These calculated values have been blurred a little, so none is exact

With approximate HSE06, we obtain for a single Mg atom replacing In adjacent to substitutional W on the In site in bixbyite In2O3 a binding energy in the neutral charge state of 3.27 eV.
With approximate HSE06, we obtain for the Ge_Si-V_O pair in α-quartz SiO2 (remark: the host may rearrange around Ge_Si–v_O(-2)) a reaction energy gain for Ge_Si(-1) + v_O(-1) → Ge_Si–v_O(-2) of 2.44 eV.
Calculations on a nearest-neighbor pair of a V_Al vacancy and a Si_Al substitution in θ-Al2O3 with approximate HSE06 (remark: the host may rearrange around Si_Al–v_Al(+2); the host may rearrange around v_Al(+1)) yield a fixed-charge binding energy for Si_Al(+1) + v_Al(+1) → Si_Al–v_Al(+2) of -0.96 eV.
Calculations on the S_O-V_O pair in charge state 0 in HfO2 (P21/c) (monoclinic) with approximate r2SCAN yield a migration energy (within the (1 0 0) plane) of 2.92 eV.
With approximate HSE06, we obtain for a nearest-neighbor pair of a N_O substitution and a Ga_Hf substitution in HfZrO4 (Pc) (an ordered alloy) a binding energy (positive if they attract) (Fermi level at mid-gap) of -0.1 eV.
Calculations on the nearest-neighbour pair of one P atom in place of a host Si atom and one C atom in an interstitial position in 4H-SiC with approximate HSE06 yield a reaction energy gain for P_Si(+1) + C_i(-2) → P_Si–C_i(-1) of 2.32 eV.
Calculations on the 1NN complex of substitutional N on the Ge site with substitutional Ga on the Ge site in diamond-cubic Ge (Fd-3m) with approximate HSE06 yield a thermodynamic charge transition level (-1/-2) from the valence band of 1.04 eV.
With approximate r2SCAN, we obtain for N migration by the interstitial mechanism in WSe2 (P63/mmc) (bulk 2H, charge -1) a kinetic barrier to long-range diffusion (within the (0 0 1) plane) of 2.65 eV.
Calculations on the nearest-neighbour pair of a single Mg atom replacing B and C occupying one B site in bulk hexagonal BN with approximate HSE06 yield an association energy for C_B(+1) + Mg_B(-1) → C_B–Mg_B(0) of 2.26 eV.
With approximate r2SCAN, we obtain for the 0 state of Mo(i) in zinc-blende GaP (remark: If the spin changes on the way, to 4 unpaired electrons, the barrier in r2SCAN could be as low as 1.72 eV; If the spin changes on the way, to 4 unpaired electrons, the barrier in HSE06 could be as low as 1.74 eV; If the spin changes on the way, to 2 unpaired electrons, the barrier in r2SCAN in the smaller cell could be as low as 2.10 eV) a migration barrier (in all three dimensions) of 2.68 eV.
With approximate HSE06, we obtain for the Au_Si-Se_Si complex in silicon a complex binding energy for total charge -1 of 1.97 eV.
With approximate HSE06, we obtain for an O interstitial beside an O atom at an interstitial site in β-Ga2O3 a binding energy (positive if they attract) (between neutral defects) of 0.34 eV.